Output of a DFT surrogate (not first-principles results).

When Cu₄Ni₃ (space group Im3̄m) is calculated with ML-DFT-r2SCAN, the ωp is 5.84 eV.
We ran ML-DFT-r2SCAN on ZrPdRhIr (space group P4/mcc) and found that its ωp is 5.60 eV.
When Mg₂₅Ga₂Sn₃Bi₆Ru₄ (space group P2₁/m) is calculated with ML-DFT-r2SCAN, the ωp is 2.16 eV.
When MoZn₄Ir (space group Cmmm) is calculated with ML-DFT-r2SCAN, the ωp is 4.29 eV.
When Sr₄Au₅Ga₂ (space group P2/m) is calculated with ML-DFT-r2SCAN, the ωp is 3.66 eV.
When Ti₂₈Mn₂₂GaRh₇ (space group Fm3̄m) is calculated with ML-DFT-r2SCAN, the ωp is 2.23 eV.
When CeTiGe (space group P4/nmm) is calculated with ML-DFT-r2SCAN, the ωp is 2.07 eV.
We ran ML-DFT-r2SCAN on CaY₄PtAu₉ (space group I4mm) and found that its ωp is 4.06 eV.
We ran ML-DFT-r2SCAN on Ca₃Al₂InPt₂ (space group I4/mmm) and found that its ωp is 3.78 eV.
When Ca₃GaS₅ (space group I4/mcm) is calculated with ML-r2SCAN+rVV10, the ωp is 1.66 eV.
When Zn₇CuNi₄Ge₄ (space group P2₁/m) is calculated with ML-PBEsol, from the Fermi surface, the average plasma frequency ωp is 4.66 eV.
When BaSr₄MoN₄ (space group I4/mcm) is calculated with ML-DFT-r2SCAN, the ωp is 1.20 eV.
When Ca₃Zn₄Bi₄ (space group Immm) is calculated with ML-DFT-r2SCAN, the ωp is 2.89 eV.
We ran ML-DFT-r2SCAN on Y₈RuAu₂ (space group C2/m) and found that its ωp is 1.85 eV.
We ran ML-DFT-r2SCAN on La₆ZnGa₆Ag (space group Cmm2) and found that its ωp is 1.98 eV.
When Pd₃Cu₅Al₆ (space group Pmmn) is calculated with ML-DFT-r2SCAN, the ωp is 6.00 eV.